ML-r²SCAN predicts that Ta2Pt2In [P4/mbm] has a predicted VBM–CBM gap of 0.00 eV.